Estimates, from a fitted model

For each compound: ML-estimated band gap [electronvolts]; ML-estimated coefficient of linear thermal expansion [ppm/K]; ML-estimated bulk modulus [GPa]; ML-estimated thermal conductivity [W/(m K)]
Cu3NbO3Se | 2.2, 11, 63, 1.8
Hg3PRbS6 | 2.6, 20, 26.0, 0.47
EuO0.01S0.99 | 1.7, 15, 60, 3.3
Cs2AgBiBr4.7I1.3 | 2.2, 26, 21.9, 0.31
Ag2GaSbS4 | 2.1, 10, 39.5, 0.37
Ag3SBr0.1I0.9 | 1.0, 22, 43.8, 0.23
MoCu2O5 | 2.4, 10, 58, 1.9
Cs3Ge3S15Tm5 | 2.9, 15, 34.8, 1.1
I6MnTl4 | 2.7, 29, 17.0, 0.33
GeSe0.98Te0.02 | 1.1, 14, 34.9, 1.4
GeNiO3 | 3.8, 9, 203, 10
CaCrO6Sr2 | 1.7, 12, 108, 2.8
CaCdN2Sr | 1.7, 13, 80, 3.5
cubic CsTi0.8S1.2O6 (No. 227) | 3.3, 12, 47.2, 1.5
K21BS7Br10 | 3.2, 33, 15.9, 0.9
Ba2AgAl0.06In0.94Se4 | 1.9, 14, 41.1, 0.63
Bi2SeO6 | 3.0, 11, 95, 1.5
orthorhombic caesium ozonide (No. 40) | 2.4, 39, 15.7, 0.8
GeLi2O6W | 4.0, 14, 104, 3.4
cubic Na2O0.6S0.4 (No. 225) | 2.6, 28, 38.7, 4.4
SnTe0.8Se0.2 | 0.21, 19, 40.7, 1.6
Cs12Fe2PO22 | 2.1, 30, 24.8, 0.80
Br12Cs4CuSc2 | 2.5, 31, 15.4, 0.58
InP0.99Bi0.01 | 1.3, 4.6, 69, 31